Estimates, from a fitted model

# ML-estimated band-gap energy [eV]; ML-estimated Debye characteristic temperature [K]
NiBi38O58: 2.86 230
Cd4As2Cl3: 1.91 180
Cr4S5Cl2: 1.18 320
CuHgOCl: 2.13 150
La2FeO4: 2.19 380
CsLuHgSe3: 2.44 140
K3Nb2S11Sb: 1.99 220
ZnMo0.21W0.79O4: 3.38 370
SnH5CI0.75Br2.25N2: 2.21 160
Dy3Mn6Cd4Co3O25: 1.36 440
BeP4Ge2Sn [I-4, No. 82]: 0.92 350
Sr5Ta2.1Nb1.9O15: 4.07 410
Ti6O10.8Se0.2: 0.88 650
CuGeKSe3: 1.52 190
Rb4CdRu2Cl12: 1.59 170
Y3NTe2.55Br0.45: 1.46 230
Ca2Cu3Cl10: 2.69 200
NbTl2VSeS8: 1.25 190
Mo0.92W0.08Se2: 1.49 250
CsSeS2F: 2.29 140
TlSmSe0.6S1.4: 1.83 190
Tl2PtBr4: 1.67 110
ScCuSe2 [F-43m, No. 216]: 1.34 260
RbCdPSe3: 2.27 160
H4CuCN2OCl: 3.52 290
Sr3Tm2Zr3N8: 1.78 500
LiY(TeO3)2: 3.86 300
S0.99I0.01F6: 8.90 150
Ru4I3ClO4: 1.10 200
Sr2Ca0.9Ba0.1MoO6: 2.72 440
Br6Li2Te: 2.46 160
Cs2CF3: 5.26 150